ML-r2SCAN+rVV10 predicts that orthorhombic PdLa$_{6}$S$_{4}$ in Cmcm has a formation enthalpy of -1.92 eV/atom.
ML-r2SCAN+rVV10 with HSE06 band edges predicts that Pt(001) on TiO2(101) (rutile structure) has an n-type Schottky barrier height of 0.95 eV.
ML-DFT-r2SCAN predicts that the (111) surface of MgInGa in F-43m has a γ$_{surf}$ of 0.66 J/m^2.
ML-r2SCAN+rVV10 gives rhombohedral Pt$_{3}$HgO$_{8}$ in R$\bar{3}$m a shear modulus of 34.8 GPa.
ML-r2SCAN with HSE06 band edges predicts that an Al substitutional on Zn (AlZn) in orthorhombic ZnMg$_{2}$O$_{3}$ in Cmc2$_{1}$ (growth conditions giving the lowest defect formation energy) (remark: further charges may be stable) has a formation energy for E$_{F}$ in the middle of the band gap of -0.80 eV.
ML-r2SCAN+rVV10 predicts that an orthorhombic AlPtIn(010) slab in Cmcm has a work function of 4.19 eV.
ML-DFT-r2SCAN gives rhombohedral ReCu$_{3}$Sr$_{6}$Br$_{2}$O$_{6}$ in R$\bar{3}$m (T = 300 K) a lattice thermal conductivity κ$_{pure}$ of isotopically pure material of 2.36 W/m-K.
ML-r2SCAN with HSE06 band edges predicts that Sn on In's site in InScO3 in P63/mmc (remark: further charges may be stable) has a charge-state transition level (+/0) referenced to the VBM of 3.85 eV.
ML-DFT-HSE06 gives K3Rb2NaTlCl7 in C2/m a predicted E$_{gap}$ of 5.10 eV.
ML-DFT-r2SCAN predicts that amorphous In43Ga31Sn26 oxide (remark: a learned potential made the glass) has a static relative permittivity of 14.6.
ML-r2SCAN with hybrid band edges predicts that GaN with an amorphous Pr$_{0.5}$Si$_{0.5}$O$_{0.7}$N$_{0.7}$ overlayer (remark: a learned potential made the glass; this method failed a lab check; 4f levels left out) has a conduction-band offset ΔE$_{c}$ (insulator relative to the semiconductor) of 1.54 eV.
an ML model of a learned potential predicts that glassy Ge$_{19}$As$_{7}$S$_{74}$ (at.%) has a ρ$_{mass}$ of 2.37 g cm⁻³.
ML-DFT-HSE06 predicts that rhombohedral BeSnB$_{2}$O$_{6}$ in R$\bar{3}$ has a low-frequency dielectric constant of 8.8.
ML-r2SCAN+rVV10 predicts that Re(0001) covered by Ac(100) (remark: this method failed a lab check) has a work per unit area to separate the interface into two free surfaces of 2.59 J/m^2.
ML-r2SCAN+rVV10 gives the (110) surface of CdSiSb2 in I-42d an ionisation energy of 4.91 eV.
ML-r2SCAN+rVV10 gives Na3Nb2Cl9 in P63/mmc (at 300 K) a lattice thermal conductivity κ$_{pure}$ of isotopically pure material of 0.73 W/m-K.